# Properties predicted by machine learning for real and hypothetical materials (not calculations)

When Li$_{16}$Tm$_3$Mn$_6$Pb$_6$ (P1) is calculated with ML-r²SCAN, the imaginary part of the interband dielectric function at 1.5 eV is 21.